Formula & Symmetry & System & Functional & Remark & Result \\
\hline
strontium gallium tantalate & I4/m & point defect Ho$_\text{Sr}$ & ML-r2SCAN with HSE06 band edges & further charges may be stable; 4f levels left out & transition level above valence band (+1/0) 4.8 eV \\
Bi2SbS & R-3m & (01-15) surface & ML-r2SCAN+rVV10 & - & work function 4.2 eV \\
copper & Fm-3m & isolated Pt solute atom & ML-DFT-r2SCAN & - & heat of solution from its element -0.6 eV \\
LaScO3 & Pnma & at 300 K & ML-DFT-r2SCAN & - & isotopically pure lattice thermal conductivity 5 W/(m K) \\